# ML estimates for real and hypothetical materials

1. Pt$_4$Pb$_2$Si$_3$Se$_3$ (space group P2$_1$, no. 4): ML-r²SCAN cohesive energy 4.8 eV/atom
2. RbGaMo$_2$O$_8$ (space group C2/c, no. 15): ML-r²SCAN distance to the next valence band 0.00 eV
3. Fe$_2$Co$_3$CuPt$_6$ (space group R3m, no. 160): ML-r²SCAN mean sound speed 2.7 km/s
4. Ti$_5$Mn$_6$Fe$_4$O$_{20}$ (space group P4$_3$22, no. 95): ML-r²SCAN universal anisotropy index 0.3